Approximate values: calculated results with some random noise added.

Method: approximate r2SCAN+rVV10; property: ideal work of separation; structure: Cr(100)/B₄C(010) (remark: this method failed a lab check: work of separation); value: about 3.7 J m-2.
We consider the interface between Mg(0001) and HfC(110), for which the approximate r2SCAN+rVV10 ideal work of separation is about 3.16 J m-2.
At the approximate r2SCAN+rVV10 level, the ideal work of separation for SrHg(110)/TaN(101̄1) (P6̄2m) is about 2.1 J m-2.
[approximate r2SCAN+rVV10] The ideal work of separation for TiGe₂(010)/InAs(111)A (remark: this method failed a lab check: work of separation) is 1.07 J m-2.
Using approximate r2SCAN+rVV10, we find that the ideal work of separation for P21/c XeF4(10-2) on Pnma LaYO3(100) is about 2.4 J m-2.
Property: ideal work of separation; system: the interface between V(110) and MgAl₂O₄(001) (remark: this method failed a lab check: a work of adhesion's change between two substrates); approximate r2SCAN+rVV10 value: 1.40 J m-2.
Applied to Pnma Pd3B(001) on Fm-3m TiN(100), approximate r2SCAN+rVV10 gives the ideal work of separation as 2.81 J m-2.
For Fm-3m SrO(100) on P-43m Cu3TaSe4(100), the approximate r2SCAN+rVV10 ideal work of separation is about 0.74 J m-2.
The approximate r2SCAN+rVV10 value of the ideal work of separation for PbS(110)/Ge₃N₄(101̄0) is about 1.71 J m-2.
The table lists the approximate r2SCAN+rVV10 ideal work of separation for Ti(0001)/ZrS(001) as about 2.9 J m-2.
System: Ti₃B₄(001)/Mo₃Ga(100); functional: approximate r2SCAN+rVV10; ideal work of separation: about 4.14 J m-2.
With the approximate r2SCAN+rVV10 functional, the ideal work of separation for TiSi₂(021) (Cmcm)/SrAl₄O₇(110) (remark: this method failed a lab check: work of separation) works out to about 1.95 J m-2.
For Ba₃P₄(110)/Li₂O(111), the ideal work of separation at the approximate r2SCAN+rVV10 level of theory is 0.6 J m-2.
What does approximate r2SCAN+rVV10 give for the ideal work of separation of I4/mcm Zr2Ni(211) on I41/amd YSi2(001)? 3.6 J m-2.
With the approximate r2SCAN+rVV10 functional, the ideal work of separation for HoAs(100)/YInO₃(101̄0) (remark: this method failed a lab check: work of separation) works out to about 1.06 J m-2.
We report the approximate r2SCAN+rVV10 ideal work of separation for Mo(110) on LaAlO3(10−14) (rhombohedral perovskite structure) (remark: this method failed a lab check: a work of adhesion's change between two substrates) as 1.69 J m-2.
With the approximate r2SCAN+rVV10 functional, the ideal work of separation for P63mc MoN(10-10) on Fm-3m Ir(100) works out to 4.72 J m-2.
The entry for double-layer ScHCl records the approximate r2SCAN+rVV10 W_sep as about 0.62 J m-2.
